formula; space group; theory; CBM effective mass [m_0]
Re4PS8Br2; P-1; ML-r2SCAN+rVV10; 2.37
K5InBr6; C2/m; ML-r2SCAN+rVV10; 0.95
AuSbO4; C2/c; ML-DFT-r2SCAN; 2.15
NaInPoBr5; P212121; ML-r2SCAN+rVV10; 2.9
PdScWO6; P42nm; ML-DFT-r2SCAN; 2.32
K2Al2Sb2O9; P-3c1; ML-DFT-r2SCAN; 0.48
K2LiAlAs2; Ibam; ML-r2SCAN+rVV10; 0.43
Al5Sb3Te3; I212121; ML-r2SCAN+rVV10; 0.38